Throughout this document, values are a machine-learned model's estimates of what the named functional would produce, not calculations or measurements. Some random noise has been added.

For an interstitial Ag atom at the boundary between Si(110) and a film of Cd (remark: an idealized interface), the ML-r2SCAN interface segregation energy is -2.11 eV.
As for the Ag interstitial at the buried interface of YSn3 (relaxed from COD 4343790)-covered SiGe(001) (remark: an idealized interface), the interface segregation energy (referenced to the dopant inside the semiconductor, negative if the best interface site attracts it) with ML-r2SCAN comes out at -2.76 eV.
The pair stabilization energy (energy saved by combining two neutral defects into a neutral complex) that ML-HSE06 assigns to the first-neighbour pair formed by one P atom in place of a host Se atom and a vacancy on the Se sublattice in monolayer WSe2 is about 0.61 eV.
ML-HSE06 | a single Sc atom replacing Ce immediately neighbouring Cl on the O sublattice in fluorite CeO2 | binding energy (energy released when two neutral defects form a neutral pair) | 1.7 eV
For the W(110)/C-ended W2C(110) (ζ-Fe2N structure) interface after the addition of H at 3.1 atoms per nm² (remark: this method has passed no lab check, and failed one on pairs that react), ML-r2SCAN+rVV10 gives the separation energy per unit area (after relaxation, impurity kept on the side that minimizes the energy) as 4.2 J/m².
The segregation energy (negative when the best interface site is more stable than a site inside the semiconductor) obtained with ML-r2SCAN for the Mo3Si/Si(110) heterointerface hosting the Sc_i defect (remark: an idealized interface) is -2.4 eV.
The ML-r2SCAN functional places the relaxed film-substrate work of separation for an overlayer of Rh(001) on In2O3(110) (bixbyite structure) with a sheet density of 1.2e15 N atoms per cm² at the buried interface (remark: not checked against measurements) at 0.1 J/m2.
The ML-r2SCAN prediction for the energy of segregation (dopant at the optimal interface site minus dopant in the semiconductor) of Ni3Ge on Si(111) with substitutional B at the interface (remark: an idealized interface) is -0.8 eV.
The ML-HSE06 value of the neutral-state binding energy for an extra Nb atom between lattice sites with an extra W atom between lattice sites as its nearest neighbour in quartz-type GeO2 is 1.05 eV.
The value we adopt for the ML-HSE06 incremental interstitial binding energy of the Ni interstitial attached to the vacancy-centred Se3V cluster in germanium (remark: all defects neutral) is about 2.17 eV.
We consider a pair of adjacent defects in InGaZnO4 comprising the Nb_In substitutional defect and the Sb-on-Zn substitution (remark: all defects neutral), for which the ML-HSE06 defect-pair binding energy is about 0.0 eV.
Applied to Sr occupying one Zn site immediately neighbouring Sb occupying one O site in InGaZnO4 (P2/m), ML-HSE06 gives the pair binding energy (energy of the isolated neutral defects minus that of the neutral pair) as -0.63 eV.
The ML-HSE06 result for the association energy (energy released on pairing, with all species neutral) of an interstitial Na atom paired with Ta substituting for Ga at nearest-neighbour distance in wurtzite GaN is 0.70 eV.
The value we adopt for the ML-r2SCAN segregation energy (dopant energy at the best interface site minus that inside the semiconductor) of a substitutional Zn atom at the TaPt2/Si(001) interface (remark: an idealized interface) is -2.16 eV.
